Estimated by a model fitted to DFT

R-3m RbNdSe2(10-14) on I-42d AgAlS2(110) | ML-predicted r2SCAN+rVV10 | work of separation (WoS): 0.55 J/m2
silicon (110) (Fd-3m) deposited on Na₃OCl (110) (Pm-3m) | ML-predicted r2SCAN+rVV10 | work of separation (WoS): 1.24 J/m2
P63/mmc Ta4AlC3(0001) on Im-3 IrSb3(110) | ML-predicted r2SCAN+rVV10 (remark: this method failed a lab check: work of separation) | work of separation (WoS): 2.98 J/m2
CuAu (101)/palladium silicide (11−21) interface | ML-predicted r2SCAN+rVV10 (remark: this method has passed no lab check, and failed one on pairs that react) | interfacial cleavage energy: 2.66 J/m2
NbPd₃ (112) (I4/mmm) deposited on strontium metatantalate (100) (Pnma) | ML-predicted r2SCAN+rVV10 (remark: this method failed a lab check: work of separation) | work of separation (WoS): 1.66 J/m2
MgAg (110) (Pm-3m) deposited on Pd₇Se₄ (110) (P2₁2₁2) | ML-predicted r2SCAN+rVV10 | work of separation (WoS): 2.33 J/m2
lead (111) (Fm-3m) deposited on potassium hexachloropalladate(IV) (111) (Fm-3m) | ML-predicted r2SCAN+rVV10 (remark: this method failed a lab check: work of separation) | work of separation (WoS): 0.72 J/m2
hafnium oxide (110) (Fm-3m) deposited on CaIn₂P₂ (0001) (P6₃/mmc) | ML-predicted r2SCAN+rVV10 | work of separation (WoS): 0.93 J/m2